Estimated by a model fitted to DFT

Fm-3m Co2MnSi (110) on top of F-43m BAs (110) was studied in ML-predicted r2SCAN+rVV10 (remark: this method failed a lab check: work of separation), where its work of separation equals 2.3 J/m².
Pm-3n Nb3Au (110) on top of P42/nmc HfO2 (001) was studied in ML-predicted r2SCAN+rVV10 (remark: this method failed a lab check: work of separation), where its work of separation equals 2.7 J/m².
Within ML-predicted r2SCAN+rVV10, P63/mmc AlTi4N3(0001) on Cmc21 Cs2S3(110) (remark: this method failed a lab check: work of separation) is found to have a work of separation of 1.5 J/m².
Pb(001) on AlF3(10−10) (rhombohedral trifluoride structure) was studied in ML-predicted r2SCAN+rVV10 (remark: this method failed a lab check: a work of adhesion's change between two substrates), where its work of separation equals 0.2 J/m².
Pm-3m Ti3AlN(110) on Pm-3m CsAu(110) was studied in ML-predicted r2SCAN+rVV10 (remark: this method failed a lab check: work of separation), where its work of separation equals 1.6 J/m².
Fm-3m Ir (110) on top of Pm-3m TmTl (110) was studied in ML-predicted r2SCAN+rVV10, where its work of separation equals 4.6 J/m².
Pm-3m ScPt3 (111) on top of Fm-3m CdF2 (111) was studied in ML-predicted r2SCAN+rVV10 (remark: this method failed a lab check: work of separation), where its work of separation equals 1.3 J/m².
Fd-3m LaPt2 (100) on top of Pnma GdScO3 (001) was studied in ML-predicted r2SCAN+rVV10 (remark: this method failed a lab check: work of separation), where its work of separation equals 1.9 J/m².
Pm-3m TbMg(100) on Pbam Ru5Si3(010) was studied in ML-predicted r2SCAN+rVV10, where its work of separation equals 3.9 J/m².
Within ML-predicted r2SCAN+rVV10, Fm-3m Pt (111) on top of I4/mmm Ba2HfS4 (101) (remark: this method failed a lab check: work of separation) is found to have a work of separation of 1.8 J/m².
Within ML-predicted r2SCAN+rVV10, R3c BiAlO3 (11-20) on top of Fd-3m Si (110) is found to have a work of separation of 2.6 J/m².
Pnma SrGd2O4 (100) on top of P63/mmc MoSe2 (0001) was studied in ML-predicted r2SCAN+rVV10, where its work of separation equals 0.5 J/m².
Fm-3m InTe (111) on top of P-3m1 AgScSe2 (10-14) was studied in ML-predicted r2SCAN+rVV10 (remark: this method failed a lab check: work of separation), where its work of separation equals 0.8 J/m².
P63/mmc Ti2InN (0001) on top of Pm-3m HoRh (110) was studied in ML-predicted r2SCAN+rVV10, where its work of separation equals 3.5 J/m².
Im-3m Fe (110) on top of P-3m1 HfS2 (0001) was studied in ML-predicted r2SCAN+rVV10 (remark: this method failed a lab check: work of separation), where its work of separation equals 1.3 J/m².
Within ML-predicted r2SCAN+rVV10, a film of TiAl (101) on SnO (001) (remark: this method failed a lab check: a work of adhesion's change between two substrates) is found to have a work of separation of 1 J/m².